Neural-network predictions for materials that may not exist (not calculations):

Crystal, Space group, Theory, Smallest principal plasma frequency [eV]
tetragonal Hg5Pd3Te, No. 115, ML-r²SCAN+rVV10, 2.69
monoclinic Sc8Sb4Se3, No. 12, ML-r2SCAN, 2.23
orthorhombic Ir3Ca2Ge5, No. 72, ML-r2SCAN, 2.14
tetragonal PdCo3Ca2Sb4, No. 115, ML-r2SCAN, 2.31
orthorhombic CuSc2As, No. 63, ML-r2SCAN, 1.56
hexagonal Hf6STe2, No. 189, ML-r2SCAN, 1.98
tetragonal PdRhSr2C, No. 123, ML-r2SCAN, 2.52
Ba6Tc2TeN6, R-3, ML-r2SCAN, 0.50